# Output of a DFT surrogate for possibly hypothetical materials

a-Ge-Te-Sn (33 at.% Te and 29 at.% Sn, balance Ge) was studied in ML-r2SCAN+rVV10 (remark: a learned potential made the glass), where its Young's modulus E equals 38 GPa. Within ML-HSE06, substitutional Si on the Al site (Si_Al) in AgZn2AlSe4 in I-42m, #121 (remark: further charges may be stable) is found to have a (+/0) level relative to the valence band maximum of 2.2 eV. Within ML-r²SCAN, the (001) Ta5AlC6 surface in C2/m, #12 is found to have a work function of 3.8 eV. Bi3SnSe6 in P21/m, #11 was studied in ML-HSE06, where its estimated band gap equals 0.0 eV. Within ML-r2SCAN+rVV10, without spin-orbit coupling, averaged at 300 K, over all directions, ordered Hf2Te0.5Se6.5Mo in I-4, #82 is found to have an average hole effective mass of 0.9 m0. BeAl3Fe9Co3 in P-42m, #111 was studied in ML-PBEsol, where its bulk modulus B equals 192 GPa. bilayer PbGeS3 was studied in ML-r2SCAN+rVV10 (remark: this method failed a lab check), where its separation work equals 0.29 J/m^2. Within ML-r²SCAN, LaSc(PO4)2 in P-3m1 (at 300 K) is found to have a monoisotopic lattice thermal conductivity of 2.5 W/mK. the (310) BeSc2S4 surface in Fd-3m, #227 was studied in ML-r²SCAN, where its γ_surf equals 0.7 J/m^2. Within an ML model of the study of a defect (r2SCAN, against HSE06's band edges), Ag at an interstitial site (Ag_i) in La2HAsO2 in Cmcm, #63 (remark: further charges may be stable) is found to have a formation energy of the defect with the Fermi level at mid-gap, under growth conditions that favour it of 2.0 eV. Within ML-r2SCAN+rVV10, C9H17NO3 in P-1 is found to have an electron effective mass of 6 m0. Cu at an interstitial site (Cu_i) in Ge3Se7 in C2, #5 was studied in ML-r2SCAN+rVV10 with HSE06 band edges (remark: further charges may be stable), where its (+/0) level relative to the valence band maximum equals 1.6 eV.